Estimates for ideal, clean interfaces

{"compound": "Pm-3m BaMoO3(100) on Pm-3m ErMg(100)", "method": "ML-estimated r2SCAN+rVV10", "work of separation (WoS) [J m⁻²]": 3.5}
{"compound": "Ti₅Si₃(10-11) (P6₃/mcm) on top of SbI₃(01-12) (R-3)", "method": "ML-estimated r2SCAN+rVV10", "remark": "this method failed a lab check: work of separation", "work of separation (WoS) [J m⁻²]": 2.4}